Estimated by a model fitted to DFT

Task: estimate the estimated r²SCAN+rVV10 result for hcp Er(0001)/tetragonal Mo3B2(110).
Answer: work of separation 4.32 J/m²

Task: estimate the estimated r²SCAN+rVV10 result for tetragonal ScPO4(110)/delafossite CuCrO2(1-102).
Answer: work of separation 0.98 J/m²

Q: What does estimated r²SCAN+rVV10 give for orthorhombic perovskite SrRuO3(010)/cubic ZnAl2O4(110) (remark: this method failed a lab check: work of separation)?
A: The work of separation is 1.58 J/m².

Q: What does estimated r²SCAN+rVV10 give for tetragonal SrMoO4(112)/orthorhombic Ag2BaSnSe4(001)?
A: The work of separation is 0.72 J/m².

Q: What does estimated r²SCAN+rVV10 give for tetragonal Hf3Ge(100)/rhombohedral LaAlO3(01-12) (remark: this method failed a lab check: work of separation)?
A: The work of separation is 2.08 J/m².

Q: What does estimated r²SCAN+rVV10 give for C2/m NbAs2(10-1) on P-62m TaN(10-10)?
A: The work of separation is 2.32 J/m².

Task: estimate the estimated r²SCAN+rVV10 result for pyrite CoS2(100)/cubic Mo3Ge(100).
Answer: work of separation 3.34 J/m²

Task: estimate the estimated r²SCAN+rVV10 result for bcc Li(100)/monoclinic Pt5Se4(001).
Answer: work of separation 2.6 J/m²

Q: What does estimated r²SCAN+rVV10 give for hexagonal AlB2(10-12)/tetragonal Ti5Si4(001)?
A: The work of separation is 3.3 J/m².

Q: What does estimated r²SCAN+rVV10 give for fcc Co(110)/hexagonal TiB2(10-11)?
A: The work of separation is 3.98 J/m².

Task: estimate the estimated r²SCAN+rVV10 result for Pm-3m LaCd(111) on P-3m1 BaMg2P2(0001) (remark: this method failed a lab check: work of separation).
Answer: work of separation 1.24 J/m²

Task: estimate the estimated r²SCAN+rVV10 result for R-3m Ti5Al2C3(0001) on Cmcm BaCu4S3(010) (remark: this method failed a lab check: work of separation).
Answer: work of separation 2.82 J/m²

Task: estimate the estimated r²SCAN+rVV10 result for hexagonal AlB2(0001)/orthorhombic Ti3B4(001).
Answer: work of separation 4.04 J/m²

Q: What does estimated r²SCAN+rVV10 give for cubic TaC(100)/tetragonal CaMoO4(001) (remark: this method failed a lab check: work of separation)?
A: The work of separation is 1.41 J/m².

Q: What does estimated r²SCAN+rVV10 give for P-3m1 La2O2Se(01-11) on F-43m BAs(110)?
A: The work of separation is 0.79 J/m².

Task: estimate the estimated r²SCAN+rVV10 result for Pt(001)/V-terminated VB2(0001) (remark: this method has passed no lab check, and failed one on pairs that react).
Answer: work of separation 6.24 J/m²

Task: estimate the estimated r²SCAN+rVV10 result for α-MoGe2(100)/tetragonal BaMoO4(101) (remark: this method failed a lab check: work of separation).
Answer: work of separation 0.44 J/m²

Task: estimate the estimated r²SCAN+rVV10 result for tetragonal Sn(110)/cubic FeCo(110).
Answer: work of separation 2.71 J/m²

Task: estimate the estimated r²SCAN+rVV10 result for cubic Laves phase ScNi2(100)/cubic NbC(100).
Answer: work of separation 3.04 J/m²

Task: estimate the estimated r²SCAN+rVV10 result for Pm-3m FeCo(110) on Pm-3m BaSnO3(110) (remark: this method failed a lab check: work of separation).
Answer: work of separation 2.5 J/m²

Task: estimate the estimated r²SCAN+rVV10 result for cubic PdCu3(110)/rhombohedral RbLaO2(10-14) (remark: this method failed a lab check: work of separation).
Answer: work of separation 1.27 J/m²

Task: estimate the estimated r²SCAN+rVV10 result for trigonal Sb2Te(0001)/cubic CdF2(110) (remark: this method failed a lab check: work of separation).
Answer: work of separation 0.46 J/m²

Task: estimate the estimated r²SCAN+rVV10 result for tetragonal CuAu(101)/cubic SrHg(100).
Answer: work of separation 2.19 J/m²

Task: estimate the estimated r²SCAN+rVV10 result for delafossite PtCoO2(0001)/tetragonal Na2HgO2(001) (remark: this method failed a lab check: work of separation).
Answer: work of separation 1.18 J/m²

Task: estimate the estimated r²SCAN+rVV10 result for cubic NbC(100)/rhombohedral RbTmS2(10-11) (remark: this method failed a lab check: work of separation).
Answer: work of separation 0.5 J/m²

Task: estimate the estimated r²SCAN+rVV10 result for post-perovskite CaPtO3(110)/orthorhombic CaTiO3(100).
Answer: work of separation 3.25 J/m²

Task: estimate the estimated r²SCAN+rVV10 result for rhombohedral La4Ti3O12(10-14)/cubic MgSe(100).
Answer: work of separation 0.68 J/m²

Task: estimate the estimated r²SCAN+rVV10 result for cubic CoSi(111)/cubic YbHg(111).
Answer: work of separation 2.7 J/m²

Task: estimate the estimated r²SCAN+rVV10 result for cubic TiNiSn(110)/rhombohedral LiRhO2(10-14).
Answer: work of separation 3.05 J/m²

Task: estimate the estimated r²SCAN+rVV10 result for hexagonal BaAg5(0001)/tetragonal Nb3Si(110).
Answer: work of separation 2.68 J/m²

Q: What does estimated r²SCAN+rVV10 give for hexagonal NbAu2(10-11)/rock-salt KF(100) (remark: this method failed a lab check: work of separation)?
A: The work of separation is 0.63 J/m².

Q: What does estimated r²SCAN+rVV10 give for V(110) on Si2N2O(010) (sinoite structure) (remark: this method failed its lab check)?
A: The work of separation is 3.14 J/m².